Machine-learning estimates for real and hypothetical materials (not simulated directly):

When monolayer tin selenide in contact with zirconium silicon sulfide is calculated with ML-r2SCAN+rVV10 with HSE06 band edges (remark: this method failed a lab check), the electron barrier height is 1.3 eV.